Machine-learning estimates, not calculations

| crystal | space group | case | method | result |
|---|---|---|---|---|
| Ru | P63/mmc | vacancy-mediated Cr_Ru (V_Ru partner), hcp | estimated r2SCAN | hopping barrier for long-range diffusion 2.16 eV |
| C | - | Cr_C with a neighbouring V_C in the -2 charge state, diamond-cubic | estimated r2SCAN | migration barrier 7.31 eV |
| SiC | P63mc | vanadium migration by the interstitial mechanism, 4H, charge +2 | ML-hybrid DFT (HSE06) | migration barrier 3.04 eV |
| BAs | F-43m | Cr_int(+2), zinc-blende | ML-estimated r2SCAN | hopping barrier for long-range diffusion 2.09 eV |
| Sc2O3 | Ia-3 | C on the O site paired with a O vacancy [+2], bixbyite | ML-estimated r2SCAN | hopping barrier for long-range diffusion 1.86 eV |
| ZnO | P63mc | interstitial silicon diffusion, wurtzite, charge 0 | ML-estimated HSE06 | energy barrier for diffusion (excluding formation) 1.01 eV |
| CdTe | - | interstitially diffusing Sn, q = +2, zinc-blende | ML-estimated HSE06 | migration barrier 0.98 eV |
| Y2O3 | - | K on the Y site paired with a Y vacancy with charge -5, bixbyite | ML-estimated HSE06 | kinetic barrier to long-range diffusion 2.48 eV |
| Co | P63/mmc | vacancy-assisted K on Co sites (with V_Co), hcp | surrogate r2SCAN | migration energy 1.62 eV |
| zinc-blende ZnS | - | Be(i) with charge +2 | estimated HSE06 | hopping barrier for long-range diffusion 0.82 eV |
| germanium | - | Cr on interstitial sites, q = +2 | estimated r2SCAN | migration barrier 0.52 eV |
| WS2 | - | mobile interstitial Hf in charge state +2, bulk 2H | ML-estimated r2SCAN | kinetic barrier to long-range diffusion 1.71 eV |
| YF3 | - | Hf interstitial, q = +2, orthorhombic | estimated r2SCAN | hopping barrier for long-range diffusion 1.74 eV |
| HfO2 | Pca21 | Cu on interstitial sites carrying total charge 0, polar orthorhombic | ML-predicted r2SCAN | activation energy for migration 1.24 eV |
| ZrSiO4 | - | +2 state of interstitial Fe atoms, zircon-type | ML-predicted HSE06 | migration barrier 0.45 eV |
| GaAs | - | Mn interstitial in charge state 0, zinc-blende | estimated HSE06 | activation energy for migration 0.42 eV |